Surrogate-model predictions

compound & symmetry & system & functional & result \\
\hline
monoclinic HfO2 & - & Cr_{i}–Ba_{Hf} pair & ML-estimated HSE & association energy (neutral defects, positive if bound) 4.92 eV \\
diamond cubic Si & Fd-3m & O on Si's site next to interstitial Fe & surrogate HSE & association energy (O_{Si}^× + Fe_{i}^× -> (O_{Si}-Fe_{i})^×, positive if bound) 1.6 eV \\
4H-CSi & P63mc, #186 & H_{i}–Ga_{C} pair & ML-predicted HSE & association energy (Ga_{C}^• + H_{i}^• -> (Ga_{C}-H_{i})^••, positive if bound) 0.45 eV \\